Estimated by a model fitted to DFT

HfZrO4 (HZO) in Pc, #7, pair made of Be on the Zr site and C on the O site (Be_Zr–C_O), ordered alloy structure by estimated HSE → binding energy (positive if they attract) (Be_Zr(-2) + C_O(+6) → Be_Zr–C_O(+4)) 4.8 eV
monoclinic ZrO2 in P21/c, Ca on Zr's site next to Hf on Zr's site by ML-predicted HSE → binding energy (positive if they attract) (Ca_Zr(0) + Hf_Zr(0) → Ca_Zr–Hf_Zr(0)) 0.02 eV
Si2N2O (disilicon dinitride oxide) in Cmc2_1, #36, interstitial Ga diffusion, orthorhombic, charge state +3 by ML-HSE → migration barrier 0.8 eV
anatase TiO2 in I41/amd, B on Ti's site next to Y on Ti's site by ML-predicted HSE → binding energy (positive if they attract) (Fermi level at mid-gap) 0.29 eV
tetragonal strontium titanate in I4/mcm, #140, pair made of Ga on the O site and a N interstitial defect (Ga_O–N_i) by surrogate HSE (remark: shallow levels aren't counted) → transition level above valence band (+8/+7) 0.6 eV
4H-silicon carbide, pair made of Be on the Si site and a N interstitial defect (Be_Si–N_i) by ML-predicted HSE → binding energy (positive if they attract) (Be_Si(0) + N_i(+2) → Be_Si–N_i(+2)) 3.29 eV
CuAu-I ordered InGaAs2, pair made of Sr on the Ga site and W on the Ga site (Sr_Ga–W_Ga), ordered alloy structure by ML-estimated HSE → binding energy (positive if they attract) (Fermi level at the conduction band's bottom) 0.31 eV
YF3 (yttrium fluoride) in Pnma, #62, interstitial Pt diffusion, orthorhombic, charge state +2 by ML-estimated r²SCAN → migration barrier 1.96 eV
monoclinic hafnium oxide in P2_1/c, #14, pair made of Ta on the Hf site and Ti on the Hf site (Ta_Hf–Ti_Hf) by estimated HSE (remark: shallow levels aren't counted) → transition level below conduction band (0/-1) 0.91 eV
theta-Al2O3 in C2/m, Sr on Al's site next to a vacancy of Al by surrogate HSE (remark: shallow levels aren't counted) → transition level above valence band (-2/-3) 2.63 eV
cubic yttrium oxide in Ia-3, #206, pair made of C on the O site and an O vacancy defect (C_O–v_O) by surrogate HSE (remark: shallow levels aren't counted) → transition level above valence band (0/-1) 4.01 eV
Ge (germanium), pair made of a Si substitutional and a Na interstitial defect (Si_Ge–Na_i) by ML-predicted HSE → binding energy (positive if they attract) (Si_Ge(0) + Na_i(+1) → Si_Ge–Na_i(+1)) -0.01 eV
A-lanthanum oxide, pair made of Mn on the La site and N on the O site (Mn_La–N_O) by surrogate HSE → binding energy (positive if they attract) (Mn_La(0) + N_O(0) → Mn_La–N_O(0)) 0.73 eV
diamond cubic Si in Fd-3m, P on Si's site next to interstitial Cr by estimated HSE → binding energy (positive if they attract) (between neutral defects) 0.16 eV
h-BN in P6$_{3}$/mmc, substitutional carbon impurity at the nitrogen site paired with a substitutional copper impurity at the boron site by ML-HSE → binding energy (positive if they attract) (between neutral defects) 1.41 eV
Au (gold), vacancy-mediated Ge diffusion on the Au sublattice by ML-predicted r²SCAN → migration barrier 0.39 eV
GaP (gallium phosphide), interstitial Zr diffusion, charge state +4 by ML-estimated r²SCAN → migration barrier 2.17 eV
β-Ga2O3 in C2/m, Mo on Ga's site next to interstitial Cr by ML-predicted HSE → binding energy (positive if they attract) (Mo_Ga(+1) + Cr_i(+2) → Mo_Ga–Cr_i(+3)) -0.65 eV
InGaZnO4 (IGZO) in P2/m, #10, pair made of Li on the Zn site and Sr on the Ga site (Li_Zn–Sr_Ga), ordered alloy structure by ML-HSE → binding energy (positive if they attract) (Li_Zn(0) + Sr_Ga(0) → Li_Zn–Sr_Ga(0)) 0.67 eV
alpha-tin monoxide, pair made of Sr on the Sn site and an O vacancy defect (Sr_Sn–v_O) by ML-HSE (remark: shallow levels aren't counted) → transition level above valence band (+2/0) 0.38 eV
cubic Sc2O3 in Ia-3, Al on Sc's site next to Sn on Sc's site by ML-HSE → binding energy (positive if they attract) (Fermi level at the conduction band's bottom) 0.1 eV
alpha-quartz SiO2 in P3221, N on O's site next to interstitial Cu by ML-HSE (remark: shallow levels aren't counted) → transition level below conduction band (0/-2) 0.8 eV
InP (indium phosphide), pair made of Ga on the P site and N on the P site (Ga_P–N_P) by ML-predicted HSE → binding energy (positive if they attract) (between neutral defects) 0.38 eV
ZnSe (zinc selenide), pair made of Ca on the Zn site and Ge on the Zn site (Ca_Zn–Ge_Zn) by ML-predicted HSE (remark: shallow levels aren't counted) → transition level above valence band (+2/0) 1.43 eV